{"compound": "CsGa3Al2Te2Se6", "space_group": "C2", "method": "ML-r2SCAN+rVV10", "formation energy per atom [eV atom⁻¹]": -0.86}